Estimates for ideal, clean interfaces

Within ML-predicted r²SCAN+rVV10, rhombohedral CuGaO₂(011̄2) on a hexagonal YCuO₂(112̄2) substrate is found to have a work of separation of 1.2 J/m².
the interface between NiAl(110) and Nb-terminated aluminium diboride-type NbB₂(0001) was studied in ML-predicted r²SCAN+rVV10 (remark: this method has passed no lab check, and failed one on pairs that react), where its work of separation equals 4.45 J/m².
Within ML-predicted r²SCAN+rVV10, monoclinic TiO(001) on an orthorhombic PtGe₂(010) substrate is found to have a work of separation of 2.02 J/m².
Within ML-predicted r²SCAN+rVV10, hcp Os(0001) on a rhombohedral B₁₃C₂(0001) substrate is found to have a work of separation of 5.43 J/m².
P4/nmm PaAs2(001) on P63/mmc Pt2Si3(0001) was studied in ML-predicted r²SCAN+rVV10, where its work of separation equals 1.6 J/m².
orthorhombic Ti₆Ge₅(011) on a TiSi₂(111) [Fddd] substrate was studied in ML-predicted r²SCAN+rVV10, where its work of separation equals 3.07 J/m².
Pa-3 PdSb2(100) on Fm-3m NbC(100) was studied in ML-predicted r²SCAN+rVV10, where its work of separation equals 1.14 J/m².
Within ML-predicted r²SCAN+rVV10, tetragonal NbP(001) on a cubic MnSe(100) substrate (remark: this method failed a lab check: work of separation) is found to have a work of separation of 2.24 J/m².
the interface between Al₃Sc(111) and rutile-type IrO₂(101) was studied in ML-predicted r²SCAN+rVV10 (remark: this method has passed no lab check, and failed one on pairs that react), where its work of separation equals 4.79 J/m².
Within ML-predicted r²SCAN+rVV10, cubic LaRu₂(111) on a trigonal TiTe₂(0001) substrate is found to have a work of separation of 1.58 J/m².
Fm-3m Pt(100) on Fm-3m AgBr(110) was studied in ML-predicted r²SCAN+rVV10 (remark: this method failed a lab check: work of separation), where its work of separation equals 1.52 J/m².
R-3m B13C2(0001) on Cmc21 Ca3Ti2O7(110) was studied in ML-predicted r²SCAN+rVV10 (remark: this method failed a lab check: work of separation), where its work of separation equals 2.25 J/m².
Within ML-predicted r²SCAN+rVV10, cubic LuPd(110) on a CsCl-type SmRh(100) substrate is found to have a work of separation of 3.43 J/m².
the interface between Fe(110) and Hf-terminated aluminium diboride-type HfB₂(0001) was studied in ML-predicted r²SCAN+rVV10 (remark: this method has passed no lab check, and failed one on pairs that react), where its work of separation equals 4.87 J/m².
cubic LaSe(100) on a cubic RhSi(100) substrate was studied in ML-predicted r²SCAN+rVV10, where its work of separation equals 1.99 J/m².
Within ML-predicted r²SCAN+rVV10, tetragonal Mo₅Ge₃(100) on a hexagonal Nb₃Se₄(101̄0) substrate is found to have a work of separation of 1.67 J/m².